Estimates, from a fitted model

# ML-estimated static permittivity; ML-estimated highest phonon frequency [wavenumbers]; ML-estimated band gap E_g [electron volts]
Nd2 S6 W1 = 20 430 1.57
Al1 Nd1 O6 Tm2 = 17 740 6.04
Ba2InNbMo0.02O5.9994Se0.0606 = 33 800 3.31
EuKOSe = 11 380 1.77
InO8Sr4Ta = 19 740 4.22
åkermanite-type Sr2CuSi2O7 = 8.0 1000 3.25
SrHf0.7Ti0.3O3 = 48 810 3.79
RbZr2P3O12 = 10 1200 5.67
Br4 Zr1 [#15] = 6.1 280 3.62
K2 Se4 W1 = 8 330 1.94
Ca3MgNb2O9 = 27 820 3.99
Ce2 O12 P2 Pd1 Sr3 = 10 1100 2.43
KTa0.65Nb0.001O3.349 = 9 950 4.17
Be3Cr2Ge6O18 = 6.9 1000 3.92
Ge3 Hf1 O9 Sr1 [#188] = 9 920 5.20
Al1 Si1 = 22 410 0.79